Task: estimate the ML-r2SCAN+rVV10 with HSE06 band edges result for F-43m ZnS(100) on C2/m MnPS3(001).
Answer: valence band lineup (ZnS measured from MnPS3) 1.26 eV

Q: What does ML-DFT-r2SCAN give for the (111) surface plane of calcium thorium phosphate (CaTh(PO4)2) (space group C2/c)?
A: The surface energy γ is 0.73 J/m2.

Q: What does ML-r2SCAN+rVV10 give for ZrS2(0001) [P-3m1] with a Na2O(111) [Fm-3m] overlayer (remark: this method failed a lab check)?
A: The work of separation W_sep is 0.46 J/m2.

Task: estimate the ML-DFT-r2SCAN result for CuLi2SiO4 (space group C2/c).
Answer: estimated E_gap 1.45 eV

Q: What does ML-DFT-r2SCAN give for Pt4Ni3Sb (space group I4/mmm)?
A: The modulus of rigidity (G) is 68 GPa.

Q: What does ML-r2SCAN+rVV10 give for TcCs2Br2Cl4 (space group I4/mmm)?
A: The formation enthalpy is -1.65 eV/atom.

Task: estimate the ML-DFT-r2SCAN result for ordered Na0.5Li0.5I (space group P-6m2).
Answer: optical dielectric constant 3.37

Task: estimate the ML-r2SCAN+rVV10 result for a neutral Rb vacancy in Rb3SrTe3 (space group P-1) (Rb-rich).
Answer: E_f 2.98 eV

Task: estimate the ML-r2SCAN with HSE06 band edges result for Al on Hf's site in Sr2HfO4 (space group Fddd) (remark: further charges may be stable).
Answer: acceptor ionization energy (0/-1) 1.70 eV

Task: estimate the ML-r2SCAN+U and PBEsol+U result for Cr3Sb2O8 (space group P2_1/c).
Answer: optical dielectric constant 5.27

Q: What does ML-DFT-r2SCAN give for FrMgH9C2O10 (space group P-1)?
A: The electron effective mass is 0.55 mₑ.

Q: What does ML-DFT-r2SCAN give for TiGaLiO4 (space group Pc)?
A: The optical dielectric constant is 3.83.

Q: What does ML-DFT-r2SCAN give for Na14Li9ZnIr7Br42Cl4 (space group P212121)?
A: The electron effective mass is 3.9 mₑ.

Q: What does ML-r2SCAN+rVV10 give for a neutral Te vacancy in PrSbTe (space group P4/nmm) (Te-rich)?
A: The E_f is 2.41 eV.

Q: What does ML-GW (G0W0@r2SCAN) give for Cd8Zr3PbSb12 (space group P1)?
A: The estimated E_gap is 0.60 eV.

Q: What does ML-DFT-r2SCAN give for the (12-1) surface plane of Ge2PSeNO6 (space group P-1) (from the bulk band edges)?
A: The E_vac − E_VBM is 7.18 eV.